Estimates for ideal, clean interfaces

Formula	Functional	Remark	Result
tetragonal Hf3Si2(100) grown on monoclinic NbSb2(001)	surrogate r²SCAN+rVV10	-	interface separation energy 3 J m-2
hexagonal Be(0001) grown on tetragonal CdGeAs2(101)	surrogate r²SCAN+rVV10	this method failed a lab check: work of separation	interface separation energy 0.88 J m-2
hexagonal Hf3Al3C5(0001) grown on cubic BaO(100)	surrogate r²SCAN+rVV10	this method failed a lab check: work of separation	interface separation energy 1.18 J m-2
hexagonal Ti3Se4(10-10) grown on hexagonal BaAg5(11-21)	surrogate r²SCAN+rVV10	-	interface separation energy 1.14 J m-2
Rh(111) coating on PbWO4(001)	surrogate r²SCAN+rVV10	this method failed a lab check: a work of adhesion's change between two substrates	work of interfacial separation per unit area 0.99 J m-2
Cmcm ZrSi2(010) on Cmcm HfGe2(010)	surrogate r²SCAN+rVV10	-	interface separation energy 4.13 J m-2
hexagonal Ti2InN(0001) grown on monoclinic NbTe2(10-1)	surrogate r²SCAN+rVV10	-	interface separation energy 2.2 J m-2
cubic CsCl(110) grown on trigonal La2O3(01-11)	surrogate r²SCAN+rVV10	-	interface separation energy 0.38 J m-2
P4/mmm BaNb4O6(001) on Im-3m Li(111)	surrogate r²SCAN+rVV10	-	interface separation energy 1.98 J m-2
face-centered cubic Rh(100) grown on cubic AlAs(111)B	surrogate r²SCAN+rVV10	this method failed a lab check: work of separation	interface separation energy 3.76 J m-2
P6/mmm YCu5(0001) on Fm-3m Co2MnSi(111)	surrogate r²SCAN+rVV10	-	interface separation energy 3.57 J m-2
Fd-3m ScNi2(111) on F-43m GaAs(111)A	surrogate r²SCAN+rVV10	this method failed a lab check: work of separation	interface separation energy 2.69 J m-2
Pnma Ru2Si(010) on Pnma ThS2(100)	surrogate r²SCAN+rVV10	this method failed a lab check: work of separation	interface separation energy 1.66 J m-2
Pnma PtSi(011) on P63/mmc La(0001)	surrogate r²SCAN+rVV10	-	interface separation energy 3.05 J m-2
Cmcm ZrSi2(001) on Fm-3m Ac(100)	surrogate r²SCAN+rVV10	-	interface separation energy 2.05 J m-2
hexagonal AuSn(10-11) grown on cubic ZrN(100)	surrogate r²SCAN+rVV10	-	interface separation energy 1.66 J m-2